Machine-learning estimates, not calculations

Ge (Fd-3m), Ba(i) in charge state +2, diamond-cubic by estimated HSE06 -> energy barrier for diffusion (excluding formation) 1.59 eV